Estimates from a network trained on simulations (not calculations):

[ML-r2SCAN and r2SCAN+rVV10] Bi2Sn2Te5 in #164: ε_inf = 31.7
[ML-PBEsol+U] SrRhF6 in R-3: ε_inf = 2.73
[ML-r2SCAN and r2SCAN+rVV10] NiH8PdC2BrN in #14: ε_inf = 3.62
[ML-HSE06, on the structure from r2SCAN] calcium molybdate in #141: ε∞ (HSE06) = 3.10
[ML-r2SCAN meta-GGA] potassium pertechnetate in #88: ε_inf = 2.78
[ML-r2SCAN meta-GGA] RbCd2I5 in #11: electronic contribution to the dielectric constant from r2SCAN = 3.96
[ML-r2SCAN+U and HSE06] stannous tungstate in #109: ε_inf = 6.26
[ML-HSE06 hybrid DFT] K2AgYCl6 in #14: ε_inf = 2.81
[ML-r2SCAN meta-GGA] Ba2AlSbTe5 in #36: electronic contribution to the dielectric constant from r2SCAN = 9.1
[ML-HSE06 hybrid DFT] Mg2CrSbO6 in #11: ε_inf = 3.97
[ML-r2SCAN and r2SCAN+rVV10] AgBSe2 in #9: ε_inf = 6.40
[ML-HSE06 hybrid DFT] Na3SrB5O10 in #2: ε_inf = 2.34
[ML-r2SCAN meta-GGA] BaCaGa2Cu2P4 in P-1: ε_inf = 11.6
[ML-r2SCAN meta-GGA] LiMgAlBi4O11 in P21: ε_inf = 5.36
[ML-HSEsol] Ba4Sb2Te in #122: ε_inf = 8.1
[ML-HSE06 hybrid DFT] NbSbF10 in #2: ε_inf = 2.10
[ML-HSE06 hybrid DFT] CaFeO2Br in #12: ε_inf = 3.81
[ML-HSE06, on the structure from r2SCAN] Ti2V2O9 in P321: ε∞ (HSE06) = 4.66
[ML-HSE06 hybrid DFT] Ba3TiO5 in #140: ε_inf = 3.68
[ML-HSE06 hybrid DFT] Li3Mg2SbO6 in #12: ε_inf = 3.05
[ML-r2SCAN meta-GGA] KB3CN2 in #63: ε_inf = 5.78
[ML-r2SCAN meta-GGA] LiSrCl3 in #161: electronic contribution to the dielectric constant from r2SCAN = 2.73
[ML-r2SCANh] SrCdSi2P4 in I-4: ε_inf = 8.9
[ML-HSE06, on the structure from r2SCAN+rVV10] WB2S4 in #187: ε∞ (HSE06) = 7.90
[ML-r2SCAN meta-GGA] Ca2As2S7 in #166: electronic contribution to the dielectric constant from r2SCAN = 4.80
[ML-HSE06 hybrid DFT] C15H8O7S in #2: ε_inf = 3.09
[ML-r2SCAN meta-GGA] CaCd2As2 in P-3m1: ε_inf = 11.5
[ML-r2SCAN and r2SCAN+rVV10] K3Na3ErSc2Cl15 in #167: ε_inf = 2.63
[ML-r2SCAN meta-GGA] La10Y5Ag3S24 in P-1: electronic contribution to the dielectric constant from r2SCAN = 6.47
[ML-HSE06 hybrid DFT] ZnPO(BO3) in Pnma: ε_inf = 2.93
[ML-r2SCAN meta-GGA] Ba2MgHgAs2F2 in #115: electronic contribution to the dielectric constant from r2SCAN = 6.82
[ML-HSE06 hybrid DFT] actinium nitride in #225: ε_inf = 9.0